Estimated by a model fitted to DFT

Crystal	Symmetry	System	Functional	Remark	Result
wurtzite ZnO	P63mc	Na on Zn's site next to Si on O's site	ML-estimated hybrid DFT (HSE06)	-	association energy for (Na(Zn)-Si(O))^{•••} formed from Na(Zn)′ + Si(O)^{••••} (energy cost of separating the pair) 2.94 eV
4H-SiC	P63mc, no. 186	Ta–vacancy pair moving on the C sublattice, -2 charge state	ML-estimated DFT (r2SCAN)	-	migration barrier 3.98 eV
alpha-Al2O3	R-3c	Fe on Al's site next to La on Al's site	ML-hybrid DFT (HSE06)	-	association energy for (Fe(Al)-La(Al))′′ formed from Fe(Al)′′ + La(Al)^{×} (energy cost of separating the pair) 0.44 eV
zircon-type HfSiO4	-	Cl-Fe pair (Cl(O)–Fe(Hf))	estimated hybrid DFT (HSE06)	-	association energy for neutral defects (energy cost of separating the pair) 6.07 eV
argutite (GeO2)	-	N-S pair (N(O)–S(O))	ML-predicted hybrid DFT (HSE06)	-	association energy for (N(O)-S(O))^{•} formed from N(O)^{×} + S(O)^{•} (energy cost of separating the pair) 1.18 eV
zincblende GaSb	-	vacancy-N pair (V(Ga)–N(i))	ML-estimated hybrid DFT (HSE06)	shallow levels aren't counted	(0/-) defect level above the top of the valence band 0.29 eV
bixbyite In2O3	Ia-3	N on O's site next to interstitial Fe	estimated hybrid DFT (HSE06)	shallow levels aren't counted	(2+/+) defect level above the top of the valence band 1.47 eV
C-type Sc2O3	-	Li-F pair (Li(Sc)–F(i))	estimated hybrid DFT (HSE06)	-	association energy for (Li(Sc)-F(i))′′′ formed from Li(Sc)′′ + F(i)′ (energy cost of separating the pair) -0.22 eV